Estimates, from a fitted model

For each compound: ML-estimated band gap [eV]; ML-estimated thermal conductivity κ [W/m·K]; ML-estimated Debye temperature θ_D [kelvin]; ML-estimated melting temperature [K]; ML-estimated volume per atom [Å³]
Ba$_3$Gd$_2$(TaS$_4$)$_4$, 1.6 0.72 240 1500 24
Cd$_2$Pt$_3$O$_8$, 1.7 7.6 310 1500 12.5
Sc6FeSiAg2Se13, 1.1 1.0 240 1400 23
CuBi$_{0.6}$Y$_{0.4}$TeO, 0.65 0.9 200 1300 19.2
RbZn2In5Se10, 1.9 1.3 190 1200 28
DyFePbS$_4$, 1.0 1.2 230 1400 22
BaBi$_2$Te$_3$Se, 0.35 0.57 160 1100 35
Cd0.16Mg0.84Te, 2.9 2.4 180 1300 33